Estimated by a model fitted to DFT

tetragonal ZrO₂, Mgᵢ diffusion, 2+ charge state
functional: estimated HSE06 hybrid DFT
migration barrier: 2.14 eV

wurtzite GaN, Hᵢ diffusion, 1- charge state
functional: surrogate r2SCAN meta-GGA
migration barrier: 1.7 eV

monoclinic Ga₂O₃, Ga-site Ba complexed with a Ga interstitial
functional: surrogate HSE06 hybrid DFT
binding energy Eb (neutral defects, positive means attraction): 3.77 eV

monoclinic HfO₂ in P2₁/c, Hf-site Be complexed with a vacant Hf site
functional: ML-predicted HSE06 hybrid DFT
binding energy Eb ((Be_Hf–Va_Hf)′′′′′ formed from Be_Hf′′ + Va_Hf′′′, positive means attraction): 0.03 eV

α-quartz SiO2 in P3221, Ba on Si's site next to interstitial O
functional: estimated HSE06 hybrid DFT
binding energy Eb (Fermi level at the conduction band minimum, positive means attraction): -1.44 eV

Si in Fd-3m, Ge migration by the interstitial mechanism, diamond-cubic, charge +1
functional: ML-r2SCAN meta-GGA
migration barrier: 0.98 eV

HfZrO4 in Pc, Cu on Hf's site next to interstitial O, an ordered alloy
functional: surrogate HSE06 hybrid DFT
binding energy Eb ((Cu_Hf–Oᵢ)′ formed from Cu_Hf′ + Oᵢ×, positive means attraction): 1.17 eV

tetragonal GeO₂, Ge-site Ba complexed with O-site F
functional: surrogate HSE06 hybrid DFT
remark: shallow levels aren't counted
E(+/0) - E_VBM: 1.05 eV

C in Fd-3m, P on a lattice site complexed with the vanadium interstitial
functional: ML-estimated HSE06 hybrid DFT
remark: shallow levels aren't counted
E(+/0) - E_VBM: 2.69 eV

3C-SiC, diffusion of the Fe_Si-Va_Si complex, neutral charge state
functional: ML-r2SCAN meta-GGA
migration barrier: 4.88 eV

α-Al₂O₃, Al-site Fe complexed with the H interstitial
functional: ML-estimated HSE06 hybrid DFT
binding energy Eb ((Fe_Al–Hᵢ)• formed from Fe_Al× + Hᵢ•, positive means attraction): 0.2 eV

wurtzite AlN, diffusion of the Ga_N-Va_N complex, 3+ charge state
functional: surrogate r2SCAN meta-GGA
migration barrier: 3.23 eV

β-Si₃N₄, Si-site Ti complexed with the C interstitial
functional: estimated HSE06 hybrid DFT
remark: shallow levels aren't counted
E_CBM - E(0/-): 2.6 eV

wurtzite ZnO in P6₃mc, Zn-site Cu complexed with Zn-site Nb
functional: estimated HSE06 hybrid DFT
remark: shallow levels aren't counted
E(2+/+) - E_VBM: 1.94 eV

zinc blende Si₀.₅Ge₀.₅, Ge-site As complexed with the H interstitial, chemically ordered alloy
functional: ML-HSE06 hybrid DFT
binding energy Eb (Fermi level in the middle of the gap, positive means attraction): 0.65 eV

cubic In₂O₃, In-site Ga complexed with O-site P
functional: ML-predicted HSE06 hybrid DFT
remark: shallow levels aren't counted
E(5+/3+) - E_VBM: 1.31 eV